Formula; Symmetry; System; Theory; Remark; Result
CaNbSi2SbSe; P4/nmm; -; ML-DFT-r2SCAN; -; K0 84 GPa
KLuF4; Pmma; -; ML-DFT-r2SCAN; without LO-TO splitting; top zone-centre optical mode 490 cm-1
Sr3Tm2Si5; P21/m; -; ML-DFT-r2SCAN; 4f levels left out; estimated band gap 0.00 eV
Ta7Ru6B8; P6/m; B diffusing interstitially, path: the easiest; ML-r2SCAN on a learned potential's paths; -; migration energy ΔEm 0.81 eV
BaMn3(P2O7)2; P21/c; -; ML-r2SCAN+U; -; valence-band hole effective mass 19.7 mₑ
melt-quenched amorphous Ta0.8Zr0.2O2.4; -; -; ML-DFT-r2SCAN; a learned potential made the glass; total dielectric constant (electronic + ionic) 19.7
Ca3Bi4; Cmcm; (010) surface; an ML model of the study of adsorption in HSE06 (starting from r2SCAN's structures); -; ΔE_ads(CO) at the HSE06 level -0.34 eV
CaAu5/3C-SiC(001) stack; -; -; ML-DFT-r2SCAN; -; specific interface energy γi 1.02 J/m2
Sc2In9Mo8; R-3m; -; ML-DFT-r2SCAN; -; formation energy per atom -0.05 eV atom⁻¹
Ac2Hg5; Ibam; -; ML-DFT-r2SCAN; -; plasma energy ħω_p 3.30 eV
Li5Ac2TiFeN6; C2; -; ML-r2SCAN+rVV10; -; shear modulus of elasticity 64 GPa
RbErS2; R-3m; -; ML-DFT-r2SCAN; -; electronic part of the relative permittivity (εel) 4.47
ScHfPt2P2; P63/mmc; -; ML-DFT-r2SCAN; -; formation energy per atom -1.29 eV atom⁻¹
Nb3ZnN; Cmcm; -; ML-DFT-PBEsol; -; shear modulus of elasticity 97 GPa
Tl2In7Ag7Se14S3; Pca21; -; ML-DFT-r2SCAN; -; ion-clamped dielectric constant (r²SCAN) 8.8
Nb2ScCl8; C2/c; -; ML-r2SCAN+rVV10; -; estimated band gap 0.53 eV
SrPdAl2; Cmcm; -; ML-DFT-r2SCAN; -; shear modulus of elasticity 33.8 GPa
SrNiCuZn; R3m; -; ML-DFT-r2SCAN; -; plasma energy ħω_p 5.05 eV
ordered Mg0.5Cd0.5B12C3Se2; Pna21; -; ML-DFT-r2SCAN; -; formation energy per atom -0.22 eV atom⁻¹
HfMnTcPtO6; P-1; (001) surface, from the bulk band edges; ML-DFT-HSE06; -; valence band maximum below the vacuum level 5.73 eV
Cs3AgSi4; Pmmn; (021) facet, from the bulk band edges; ML-r2SCAN+rVV10; -; valence band maximum below the vacuum level 2.29 eV
melt-quenched amorphous Ge17S75Sb8; -; -; an ML model of a learned potential; -; density 2.64 g/cm3
KNbO2F; P4/mmm; -; ML-DFT-r2SCAN; without LO-TO splitting; top zone-centre optical mode 656 cm-1
I4/mmm WSi2(001) on P42/nmc ZrO2(001); -; -; ML-r2SCAN+rVV10; this method failed a lab check; work per unit area to separate the interface into two free surfaces 1.82 J/m2